Estimates, from a fitted model

For each compound: ML-estimated lattice part of the thermal conductivity [W/(m K)]; ML-estimated melting point T_m [K]
MoCoSn 5.1 1400
Na2CdGeS4 1.4 1100
EuGaCd (P-62m, #189) 2.1 1100
Ca5B2Se6 2.3 1600
ErAgTe2 0.80 1400
CuCdGaTe3 2.7 1100
HfCuAg2 3.4 1300
La4Bi6OsPdAu2 0.8 1300